Machine-learning estimates, not calculations

{"compound": "V3Si(110) (Pm-3n)/Nb3Te(110) (Pm-3n) junction", "method": "ML-predicted r2SCAN+rVV10", "work of separation W_sep [J m⁻²]": 5}
{"compound": "YSi2(11-20) (P6/mmm)/ScAl3(100) (Pm-3m) junction", "method": "ML-predicted r2SCAN+rVV10", "work of separation W_sep [J m⁻²]": 1.7}
{"compound": "Cmcm ZrSi2(001) on R-3m RbTbS2(10-14)", "method": "ML-predicted r2SCAN+rVV10", "remark": "this method failed a lab check: work of separation", "work of separation W_sep [J m⁻²]": 0.8}
{"compound": "Fm-3m NaBr(100) on F-43m VFeSb(110)", "method": "ML-predicted r2SCAN+rVV10", "work of separation W_sep [J m⁻²]": 0.5}
{"compound": "Pm-3m TmTl(110) on P63/mmc Tm(0001)", "method": "ML-predicted r2SCAN+rVV10", "work of separation W_sep [J m⁻²]": 2.3}
{"compound": "SnTe(110) (Fm-3m)/B2O3(01-11) (P3121) junction", "method": "ML-predicted r2SCAN+rVV10", "work of separation W_sep [J m⁻²]": 0.2}
{"compound": "zabuyelite-structured Li2CO3(001)/Li(110) interface", "method": "ML-predicted r2SCAN+rVV10", "remark": "this method failed a lab check: a work of adhesion's change between two substrates", "work of separation W_sep [J m⁻²]": 0.6}
{"compound": "Im-3m Na(110) on Cmcm Zr3AlN(001)", "method": "ML-predicted r2SCAN+rVV10", "work of separation W_sep [J m⁻²]": 1.1}
{"compound": "HfIr3(100) (Pm-3m)/ZnS(110) (F-43m) junction", "method": "ML-predicted r2SCAN+rVV10", "remark": "this method failed a lab check: work of separation", "work of separation W_sep [J m⁻²]": 2.5}
{"compound": "Ti6O(0001) (P-31c)/GaSb(110) (F-43m) junction", "method": "ML-predicted r2SCAN+rVV10", "remark": "this method failed a lab check: work of separation", "work of separation W_sep [J m⁻²]": 2.5}
{"compound": "CaTe(100) (Fm-3m)/NbRuSb(100) (F-43m) junction", "method": "ML-predicted r2SCAN+rVV10", "work of separation W_sep [J m⁻²]": 1.4}
{"compound": "wolframite-structured InTaO4(−111)/Ta(110) interface", "method": "ML-predicted r2SCAN+rVV10", "remark": "this method failed a lab check: a work of adhesion's change between two substrates", "work of separation W_sep [J m⁻²]": 2.7}